A fitted model's guesses for materials that may not exist (not first-principles results).

Calculations on KTl2BTe3 (space group No. 11) with ML-r2SCAN+rVV10 yield a predicted electronic band gap of 1.01 eV.
With ML-r2SCAN+rVV10, we obtain for amorphous SiAlZrOx (Si:Al:Zr = 81:12:7) (remark: a learned potential made the glass) a Young's modulus (Y) of 69 GPa.